Machine-learning estimates, not calculations

Compound & Theory & Remark & Work of separation [J m-2] \\
\hline
cubic SrO(100) deposited on zircon-type TbAsO4(110) & ML-r2SCAN+rVV10 & - & 0.6 \\
C49 ZrSi2(010) deposited on cubic Fe3O4(100) & ML-r2SCAN+rVV10 & - & 2.58 \\
cubic TaIr3(100) deposited on cubic Cu3VS4(100) & ML-r2SCAN+rVV10 & this method failed a lab check: work of separation & 2.08 \\
Pm-3m TiIr3(100) on Fm-3m Ca(100) & ML-r2SCAN+rVV10 & - & 3.23 \\
I4/mmm Sr2ZnN2(110) on R-3m SrCN2(11-20) & ML-r2SCAN+rVV10 & - & 0.81 \\
MoB2(01−12)–Bi(0001) interface & ML-r2SCAN+rVV10 & this method has passed no lab check, and failed one on pairs that react & 1.44 \\
Pm-3m AuZn(110) on R-3m NaRhO2(10-14) & ML-r2SCAN+rVV10 & this method failed a lab check: work of separation & 1.86 \\
cubic YB12(100) deposited on orthorhombic Ca2Sn(001) & ML-r2SCAN+rVV10 & this method failed a lab check: work of separation & 1.9 \\